Surrogate-model predictions

Calculations on Al on Si's site next to interstitial H in α-quartz SiO2 with ML-predicted HSE06 yield a binding energy in the neutral charge state of 5.93 eV.

Calculations on Nb on Zn's site next to Sn on In's site in crystalline InGaZnO4, with Ga and Zn ordered in rows with ML-estimated HSE06 (remark: shallow levels aren't counted) yield a ε(+3/+2) above the valence band maximum of 2.31 eV.

Calculations on the Ge_Mg-V_Mg pair carrying total charge -2 in MgO in Fm-3m (rock-salt) with surrogate r2SCAN yield a kinetic barrier to long-range diffusion of 2.21 eV.

With surrogate HSE06, we obtain for a single Ga atom replacing Hf next to In on the Hf sublattice in HfZrO4 in Pc (an ordered alloy) (remark: shallow levels aren't counted) a +1/0 thermodynamic level (from VBM) of 0.58 eV.

Calculations on a nearest-neighbor pair of interstitial O and a Ni atom at an interstitial site in monoclinic HfO2 with estimated HSE06 yield a complex binding energy with E_F at mid-gap of 1.01 eV.

Calculations on Na substituting for Zr paired with a Zr_O substitution in monoclinic ZrO2 with ML-estimated HSE06 yield a binding energy evaluated at the conduction band's bottom of 0.07 eV.

With ML-estimated HSE06, we obtain for Al occupying one Y site and substitutional K on the Y site on neighbouring sites in bixbyite Y2O3 a binding energy of the 0 complex of 1.46 eV.

Calculations on a Ni atom occupying a Mo site paired with Sc replacing a Mo atom in bulk 2H-MoS2 with estimated HSE06 yield a binding energy for Ni_Mo(-1) + Sc_Mo(-2) → Ni_Mo–Sc_Mo(-3) of -0.42 eV.

Calculations on C on As's site next to Sb on Ga's site in zinc-blende GaAs with ML-predicted HSE06 yield a neutral complex dissociation energy of 2.1 eV.

With ML-estimated HSE06, we obtain for the O vacancy paired with interstitial Mn in quartz-type GeO2 a binding energy (positive if they attract) (between neutral defects) of 0.81 eV.

Calculations on a complex of palladium at a carbon site and substitutional scandium on the silicon sublattice in 4H-SiC in P63mc with surrogate HSE06 yield a pair binding energy for a Fermi level at mid-gap of 0.93 eV.

With estimated HSE06, we obtain for the O_i defect immediately neighbouring the Sr-on-Ga substitution in β-Ga2O3 (remark: shallow levels aren't counted) a +1/0 level, VBM-referenced of 0.84 eV.

Calculations on Ge on Si's site next to Y on Si's site in β-Si3N4 with ML-predicted HSE06 (remark: shallow levels aren't counted) yield a transition level above valence band (-1/-3) of 5.01 eV.

With surrogate HSE06, we obtain for the 1NN complex of a single Ta atom replacing Zn with Zr substituting for Zn in zinc-blende ZnTe a binding energy (positive if they attract) (Ta_Zn(+1) + Zr_Zn(0) → Ta_Zn–Zr_Zn(+1)) of 0.26 eV.

With ML-r2SCAN, we obtain for O_P with a neighbouring V_P, q = -2 in GaP in F-43m (zinc-blende) a migration energy of 2.84 eV.

Calculations on Mg on Zn's site next to Ti on Zn's site in zinc-blende ZnSe in F-43m with surrogate HSE06 (remark: shallow levels aren't counted) yield a +1/0 level, VBM-referenced of 1.61 eV.

With ML-predicted HSE06, we obtain for Sc on the Si sublattice next to Ca on the Si sublattice in orthorhombic Si2N2O a Fermi-level-dependent binding energy at the conduction band's bottom of -1.26 eV.

Calculations on a Nb_Al substitution next to a Be_i interstitial in wurtzite AlN with ML-HSE06 (remark: shallow levels aren't counted) yield a ε(+1/0) − E_V of 3.88 eV.

With ML-predicted hybrid DFT (HSE06), we obtain for the complex formed by a silicon self-interstitial and vanadium at an interstitial site in c-silicon (remark: shallow levels aren't counted) a (0/+1) charge transition level below the CBM of 0.36 eV.

With ML-predicted HSE06, we obtain for Si on the O site paired with Sn replacing a Ti atom in tetragonal SrTiO3 (remark: shallow levels aren't counted) a +4/0 level, VBM-referenced of 2.33 eV.

With ML-HSE06, we obtain for a Si_C substitution next to a F_i interstitial in diamond (remark: shallow levels aren't counted) a transition level above valence band (0/-1) of 0.77 eV.

With ML-predicted HSE06, we obtain for Al on B's site next to La on B's site in cubic BAs a binding energy (positive if they attract) (Al_B(0) + La_B(0) + h⁺ → Al_B–La_B(+1)) of -0.05 eV.

Calculations on P on In's site next to interstitial N in In0.5Ga0.5As, with In and Ga in alternate (001) planes (the real alloy is mostly random) with ML-predicted HSE06 yield an energy gain upon P_In(+1) + N_i(0) → P_In–N_i(+1) of 1.55 eV.

With ML-estimated HSE06, we obtain for the 1NN complex of the W-on-In substitution with one Br atom in place of a host O atom in bixbyite In2O3 a complex binding energy with E_F at the host's own trapped hole's level of -1.7 eV.

Calculations on the first-neighbour pair formed by C at a site normally held by Al and the Cu-on-Al substitution in α-Al2O3 with surrogate HSE06 yield a fixed-charge binding energy (q = -5) of -0.85 eV.

With estimated HSE06, we obtain for the nearest-neighbour pair of S on the O sublattice and the Ni interstitial in wurtzite BeO a E_B (neutral) of 0.65 eV.

With ML-predicted HSE06, we obtain for an extra Cl atom between lattice sites and one Al atom in place of a host B atom on neighbouring sites in h-BN in P63/mmc a complex binding energy, Al_B(0) + Cl_i(+1) → Al_B–Cl_i(+1) of 0.74 eV.

Calculations on vacancy-mediated In diffusion in NiSi in Pnma (orthorhombic, on Ni's site, paired with a vacancy of Ni) with ML-predicted r2SCAN yield a migration barrier of 2.59 eV.

With ML-predicted HSE06, we obtain for Ti in interstitial configuration in the 0 charge state in Ge in Fd-3m (diamond-cubic) a long-range migration barrier of 1.21 eV.

Calculations on interstitial F atoms with charge -1 in bixbyite Sc2O3 with surrogate HSE06 yield a migration barrier of 1.49 eV.

Calculations on Zr at an interstitial site adjacent to Hf occupying one Zr site in zircon, ZrSiO4 with ML-HSE06 yield a binding energy (positive if they attract) (Hf_Zr(0) + Zr_i(+1) → Hf_Zr–Zr_i(+1)) of 0.76 eV.

With ML-predicted HSE06, we obtain for the nearest-neighbour configuration of Cl occupying one O site and P on the Cu sublattice in cuprite Cu2O a binding energy for E_F pinned at the conduction band's bottom of 0.08 eV.